# Estimates from a network trained on simulations

When glassy yttrium boron scandium oxynitride (Y0.83B0.12Sc0.05O1.39N0.073) is calculated with ML-r²SCAN+rVV10 (remark: a learned potential made the glass), the Young's modulus of elasticity is 108 GPa.